Task: estimate the ML-r2SCAN with HSE06 band edges result for a Zr3Au/6H-SiC (000-1) Schottky junction (remark: this method failed a lab check).
Answer: electron barrier 0.91 eV

Task: estimate the ML-r2SCAN with HSE06 band edges result for an Y5Sn3/4H-SiC (000-1) Schottky junction (remark: this method failed a lab check).
Answer: electron barrier 1.72 eV

Q: What does ML-r2SCAN with HSE06 band edges give for a HfOs/Si (111) Schottky junction, with segregated Mg (remark: this method failed a lab check)?
A: The electron barrier is 0.38 eV.

Task: estimate the ML-r2SCAN with HSE06 band edges result for a Ni4B3/AlGaN2 (0001) Schottky junction (remark: this method failed a lab check).
Answer: electron barrier 2.16 eV

Task: estimate the ML-r2SCAN with HSE06 band edges result for a Ni3B/CdSe (000-1) Schottky junction (remark: this method failed a lab check).
Answer: electron barrier 0.12 eV

Q: What does ML-r2SCAN with HSE06 band edges give for a VB/BAs (001) Schottky junction (remark: this method failed a lab check)?
A: The electron barrier is 1.21 eV.

Q: What does ML-r2SCAN with HSE06 band edges give for a Sc5Si3/3C-SiC (110) Schottky junction (remark: this method failed a lab check)?
A: The electron barrier is 0.41 eV.

Q: What does ML-r2SCAN with HSE06 band edges give for a ZrOs2/3C-SiC (110) Schottky junction (remark: this method failed a lab check)?
A: The electron barrier is 0.50 eV.

Task: estimate the ML-r2SCAN with HSE06 band edges result for a Fe5Si3/AlGaN2 (000-1) Schottky junction (remark: this method failed a lab check).
Answer: electron barrier 1.35 eV

Q: What does ML-r2SCAN with HSE06 band edges give for a ZrNi/ZnO (10-10) Schottky junction (remark: this method failed a lab check)?
A: The electron barrier is -0.28 eV.

Q: What does ML-r2SCAN with HSE06 band edges give for a CrB/Ga2AsP (001) Schottky junction (remark: this method failed a lab check)?
A: The electron barrier is 1.02 eV.

Task: estimate the ML-r2SCAN with HSE06 band edges result for an Au5Sn/Cd2SeTe (001) Schottky junction (remark: this method failed a lab check).
Answer: electron barrier 0.12 eV

Q: What does ML-r2SCAN with HSE06 band edges give for an YS/GaN (10-10) Schottky junction (remark: this method failed a lab check)?
A: The electron barrier is 0.85 eV.

Task: estimate the ML-r2SCAN with HSE06 band edges result for Lu5Si3 on Si(001), with segregated Se (remark: this method failed a lab check).
Answer: electron barrier 0.17 eV

Task: estimate the ML-r2SCAN with HSE06 band edges result for a Nb3Au/β-Ga2O3 (100) Schottky junction (remark: this method failed a lab check).
Answer: electron barrier 0.26 eV

Q: What does ML-r2SCAN with HSE06 band edges give for a NiSi/H-terminated diamond (110) Schottky junction (remark: this method failed a lab check)?
A: The electron barrier is 4.91 eV.

Task: estimate the ML-r2SCAN with HSE06 band edges result for a HfGa3/AlSb (110) Schottky junction (remark: this method failed a lab check).
Answer: electron barrier 0.95 eV

Q: What does ML-r2SCAN with HSE06 band edges give for TiOs on SiGe(110) (remark: this method failed a lab check)?
A: The electron barrier is 0.54 eV.

Task: estimate the ML-r2SCAN with HSE06 band edges result for a ScNi2/Ga2AsSb (001) Schottky junction (remark: this method failed a lab check).
Answer: electron barrier -0.08 eV

Task: estimate the ML-r2SCAN with HSE06 band edges result for a Mo2N/InP (100) Schottky junction (remark: this method failed a lab check).
Answer: electron barrier 0.33 eV

Q: What does ML-r2SCAN with HSE06 band edges give for a WIr3/H-terminated diamond (111) Schottky junction (remark: this method failed a lab check)?
A: The electron barrier is 4.68 eV.

Q: What does ML-r2SCAN with HSE06 band edges give for a ZrRu/AlSb (110) Schottky junction (remark: this method failed a lab check)?
A: The electron barrier is 0.86 eV.

Task: estimate the ML-r2SCAN with HSE06 band edges result for a TiAl3/InGaAs2 (001) Schottky junction (remark: this method failed a lab check).
Answer: electron barrier -0.19 eV

Q: What does ML-r2SCAN with HSE06 band edges give for a BaSi6/AlN (10-10) Schottky junction (remark: this method failed a lab check)?
A: The electron barrier is 2.03 eV.

Q: What does ML-r2SCAN with HSE06 band edges give for a PdIn/AlGaN2 (000-1) Schottky junction (remark: this method failed a lab check)?
A: The electron barrier is 2.99 eV.

Q: What does ML-r2SCAN with HSE06 band edges give for a TaPt3/Si (100) Schottky junction, with segregated P (remark: this method failed a lab check)?
A: The electron barrier is 0.50 eV.

Task: estimate the ML-r2SCAN with HSE06 band edges result for Ti2AlC on c-BN(110) (remark: this method failed a lab check).
Answer: electron barrier 3.23 eV

Task: estimate the ML-r2SCAN with HSE06 band edges result for a CuGa2/In2AsP (001) Schottky junction (remark: this method failed a lab check).
Answer: electron barrier 0.03 eV

Q: What does ML-r2SCAN with HSE06 band edges give for a TaRu/ZnO (10-10) Schottky junction (remark: this method failed a lab check)?
A: The electron barrier is -0.16 eV.

Q: What does ML-r2SCAN with HSE06 band edges give for La5Si3 on AlN(10-10) (remark: this method failed a lab check)?
A: The electron barrier is 2.43 eV.

Q: What does ML-r2SCAN with HSE06 band edges give for a CaGe/InP (100) Schottky junction (remark: this method failed a lab check)?
A: The electron barrier is -0.01 eV.

Task: estimate the ML-r2SCAN with HSE06 band edges result for a PdCu3/ZnSe (001) Schottky junction (remark: this method failed a lab check).
Answer: electron barrier 1.16 eV